Estimates for ideal, clean interfaces

When a Na(100) (Im-3m)/Ta2B(001) (I4/mcm) stack is calculated with estimated r2SCAN+rVV10, the work of separation (WoS) is 1.25 J m⁻².